A fitted model's guesses (not calculations):

Q: What does ML-r²SCAN+rVV10 with HSE06 band edges give for an antimony (0001)/YLF (112) (scheelite type) stack?
A: The Φ_Bn is 4.32 eV.

Task: estimate the ML-r²SCAN+rVV10 result for C₁₄H₄N₄O₂S₂ in P2₁/c, monoclinic.
Answer: effective mass of holes 3.7 m_e

Task: estimate the ML-DFT (PBEsol) result for CaPt₃B in P6̄m2, hexagonal.
Answer: B_0 177 GPa

Q: What does an ML model of the study of adsorption in HSE06 (starting from r²SCAN's structures) give for a (041)-oriented Co₂Te surface in Cmcm, orthorhombic?
A: The HSE06 adsorption energy of H is -0.11 eV.

Q: What does ML-r²SCAN+D3 give for glassy S₀.₄₅As₀.₃₆Ge₀.₁Ga₀.₀₉ (remark: a learned potential made the glass)?
A: The estimated bandgap energy with band tails omitted is 1.71 eV.

Q: What does ML-r²SCAN+U give for CaMn₂F₆ in P3̄m1, trigonal?
A: The effective mass of holes is 12.3 m_e.

Task: estimate the ML-r²SCAN+rVV10 result for C12H16ClGe in P21.
Answer: effective mass of holes 8.4 m_e

Task: estimate the ML-HSE06 hybrid DFT result for Rb₂HfW₃O₁₂ in R3̄m, rhombohedral.
Answer: estimated energy gap 3.95 eV

Task: estimate the ML-r²SCAN+rVV10 result for glassy Te₀.₄₉Ti₀.₄₃La₀.₀₄Si₀.₀₄O₁.₉₈ (remark: a learned potential made the glass).
Answer: mass per unit volume 4.81 g/cm³

Task: estimate the ML-r2SCAN meta-GGA result for LaMgGe₂ in Pnma, orthorhombic.
Answer: B_0 66 GPa

Task: estimate the ML-r2SCAN meta-GGA result for La₂Cu₂₁Ni₁₃Pd₇Pt in Amm2, orthorhombic.
Answer: B_0 164 GPa

Task: estimate the ML-r2SCAN meta-GGA result for Ge in dilute solid solution in fcc platinum.
Answer: dissolution energy from the elemental solute -0.72 eV

Task: estimate the ML-r²SCAN+rVV10 result for Eu₂TiIn₂PtO₁₀ in Pnma, orthorhombic.
Answer: total (electronic + ionic) dielectric constant 21.5

Q: What does ML-r²SCAN+rVV10 with HSE06 band edges give for the LaCu₂ (101̄1)/rhombohedral lanthanum aluminate (101̄4) interface (remark: this method failed a lab check)?
A: The Φ_Bn is 1.04 eV.

Q: What does ML-r2SCAN meta-GGA give for a (100)-oriented CuPt surface in Pm3̄m, cubic?
A: The γ_surf is 2.02 J/m2.

Task: estimate the ML-r²SCAN+rVV10 result for a (011̄2)-oriented Ti₂HCl₂ surface in P3̄m1, trigonal.
Answer: WF 3.83 eV

Task: estimate the ML model of a dielectric-dependent hybrid + SOC result for the K₀.₅Na₀.₅TaO₃/LaSc₀.₂₅Lu₀.₇₅O₃ interface on a (001) NdScO₃ substrate (remark: this method failed a lab check).
Answer: conduction band offset of LaSc₀.₂₅Lu₀.₇₅O₃ with respect to K₀.₅Na₀.₅TaO₃ 3.07 eV

Task: estimate the ML-r²SCAN and r²SCAN+rVV10 result for AlC₄N₂H₄Br₃ in C2/c, monoclinic.
Answer: total (electronic + ionic) dielectric constant 4.42

Task: estimate the ML-r2SCAN meta-GGA result for glassy S₀.₇₂Bi₀.₂₈ (remark: a learned potential made the glass).
Answer: total dielectric constant (electronic + ionic) 17.0

Task: estimate the ML-r2SCAN meta-GGA result for a (210)-oriented PrPdGe surface in P4/mnc, tetragonal.
Answer: WF 3.44 eV

Task: estimate the ML-r2SCAN meta-GGA result for TiNb₆Tl₂C₂Se₄O₃₀ in P1̄, triclinic.
Answer: CBM effective mass 2.8 m_e

Task: estimate the ML model of a dielectric-dependent hybrid + SOC result for LaAl0.5Sc0.5O3/Ba0.5Sr0.5TiO3 on KNbO3(001) (remark: this method failed a lab check).
Answer: conduction band offset of Ba₀.₅Sr₀.₅TiO₃ with respect to LaAl₀.₅Sc₀.₅O₃ -2.78 eV

Q: What does ML-r²SCAN+rVV10 with HSE06 band edges give for tin diselenide monolayer/nickel disilicide (111) (remark: this method failed a lab check)?
A: The Φ_Bn is 0.02 eV.

Task: estimate the ML-r²SCAN+rVV10 result for a stack of two PdO₂ monolayers (remark: this method failed a lab check).
Answer: separation work 0.384 J/m2